According to ML-r2SCAN meta-GGA, amorphous Si$_{0.6}$Zr$_{0.4}$O$_{2}$ (remark: a learned potential made the glass) has a static k value of 8.5.
According to an ML model of a dielectric-dependent hybrid + SOC, the interface of PbZr$_{0.75}$Ti$_{0.25}$O$_{3}$ with Ba$_{0.5}$Ca$_{0.5}$Zr$_{0.25}$Hf$_{0.75}$O$_{3}$ grown on Sr$_{0.5}$Pb$_{0.5}$HfO$_{3}$(001) (remark: this method failed a lab check) has a valence band offset ΔE$_{v}$ (positive if lower in the second layer) of 1.29 eV.
According to ML-HSE06 hybrid DFT, lanarkite (dilead oxide sulfate) has an optical permittivity ε$_{opt}$ of 3.61.
At the ML-HSE06 + SOC level, the interface of SiGe (71.875% Ge) with SnGe (87.5% Ge) grown on Al$_{0.4375}$Ga$_{0.5625}$As(001) (remark: this method failed a lab check) shows a conduction band offset ΔE$_{c}$ (positive if lower in the first layer) of -0.02 eV.
At the ML-HSE06 hybrid DFT level, vanadium replacing Ga in Ga$_{3}$As$_{2}$P [Ima2] (remark: further charges may be stable) shows a (0/−) acceptor level above the valence band of 1.30 eV.
At the ML-r2SCAN meta-GGA level, Sm$_{9}$P$_{6}$O$_{26}$ [P3] shows a formation energy of -3.27 eV/atom.
At the ML-r2SCANh level, Au$_{2}$Pd$_{7}$Rb$_{7}$Cs$_{7}$F$_{47}$ [P$\bar{1}$] shows an optical permittivity ε$_{opt}$ of 2.38.
At the ML-r2SCAN meta-GGA level, the (10$\bar{1}$3) Sc$_{3}$CsTe$_{4}$ surface [P$\bar{3}$m1] shows a work function φ of 2.91 eV.